CoGeOSe (Pca2$_1$) | ML-HSE06 | predicted band gap E$_g$: 2.09 eV
Fe$_6$GaRu (P4/mmm) | ML-r2SCAN | shear elastic modulus: 70 GPa
InP/In$_{0.75}$Al$_{0.25}$As$_{0.75}$P$_{0.25}$ interface, pseudomorphic on InP(110) | ML-HSE06 with spin–orbit coupling (remark: this method failed a lab check) | ΔE$_v$ (InP relative to In$_{0.75}$Al$_{0.25}$As$_{0.75}$P$_{0.25}$): -0.28 eV
melt-quenched amorphous Ta$_2$O$_5$-La$_2$O$_3$-MgO (29.1 mol% La$_2$O$_3$ and 29.1 mol% MgO, balance Ta$_2$O$_5$) | an ML model of a learned potential | specific mass: 6.09 g/cm3
P$_2$S$_6$Zr (P4$_2$/m), substitutional Ga impurity at the S site, at the chemical potential limit most favorable to the defect | ML-r2SCAN with HSE06 band edges (remark: further charges may be stable) | energy of defect formation with the Fermi level at the gap centre: 2.11 eV
Zr3Sn2ON (P2/m) | ML-r2SCAN | shear elastic modulus: 55 GPa
BaYCuSe3 (Cmcm), La on Ba's site | ML-HSE06 (remark: further charges may be stable) | (+/0) defect level above the top of the valence band: 1.77 eV
(101) GeRhTe$_4$ surface (C2/m) | ML-r2SCAN | E$_{vac}$ − E$_F$: 4.97 eV
solid solution of tin in silver at a temperature of 650 K | ML-r2SCAN | grain boundary segregation free energy: -0.14 eV
sodium metaaluminate (NaAlO$_2$) (Cmcm) | ML-r2SCAN+U | bulk modulus: 92 GPa
As$_4$HfPd$_4$Zr$_2$ (Pm) | ML-r2SCAN | predicted band gap E$_g$: 0.00 eV
melt-quenched amorphous S$_{62}$Sb$_{26}$Si$_{12}$ | ML-r2SCAN+D3 (remark: a learned potential made the glass) | predicted band gap excluding tail states: 2.14 eV
CsErZnTe3 (Cmcm) | ML-r2SCAN+rVV10 | m$_h$: 0.42 m_e
solid solution of sulfur in ruthenium at a temperature of 600 K | ML-r2SCAN | grain boundary segregation free energy: -1.67 eV
melt-quenched amorphous SiO$_2$-Al$_2$O$_3$-CaO-B$_2$O$_3$ (26 mol% CaO, 20.1 mol% Al$_2$O$_3$ and 9.7 mol% B$_2$O$_3$, balance SiO$_2$) | ML-r2SCAN+rVV10 (remark: a learned potential made the glass) | gravimetric density: 2.59 g/cm3
AgGaTe$_3$Zn (C222$_1$), Cu interstitial defect | an ML model of the study of a defect (r2SCAN+rVV10, against HSE06's band edges) (remark: further charges may be stable) | E$_{form}$ (mid-gap Fermi level, growth conditions favoring the defect): 1.23 eV
amorphous Y88Ni8Co4 oxynitride with 28% N | ML-r2SCAN+rVV10 (remark: a learned potential made the glass) | gravimetric density: 5.11 g/cm3
Cu2Hg4Te3S3 (P4) | ML-r2SCAN+rVV10 (remark: without LO-TO splitting) | maximum zone-center phonon frequency (no LO-TO splitting): 290 1/cm
Cl$_4$CsInTl$_2$ (P2/m) | ML-r2SCAN+rVV10 (remark: without LO-TO splitting) | maximum zone-center phonon frequency (no LO-TO splitting): 176 1/cm
amorphous Hf72Ni20Si8 oxide | ML-r2SCAN with HSE06's shift (remark: a learned potential made the glass; this method failed a lab check) | predicted Tauc band gap: 4.95 eV
Mg(0001) on orthorhombic perovskite-structured LaScO$_3$(100) | ML-r2SCAN+rVV10 (remark: this method failed a lab check) | work of separation W$_{sep}$: 1.00 J/m2
vanadium metal (V) (P6$_3$/mmc), dilute-limit Mg incorporation | ML-r2SCAN | enthalpy of solution from the pure element: 1.32 eV
melt-quenched amorphous SiO$_2$-ZnO (26 mol% ZnO, balance SiO$_2$) | ML-r2SCAN with HSE06's shift (remark: a learned potential made the glass; this method failed a lab check) | predicted Tauc band gap: 4.90 eV
AgTe$_4$Ti$_2$ (I$\bar{4}$) | ML-r2SCAN+rVV10 | bulk modulus: 40.7 GPa